Rough figures, taken from calculations and perturbed at random

approximate HSE06 run on monoclinic HfO2, pair made of C at the O position and Mg at the Hf position (C_O–Mg_Hf) finished: transition level ε(0/2-) measured from the VBM = 3.42 eV
approximate HSE06 run on alpha-Al2O3 [R-3c, No. 167], pair made of Cl at the O position and Ge at the Al position (Cl_O–Ge_Al) finished: transition level ε(0/-) measured from the VBM = 7.37 eV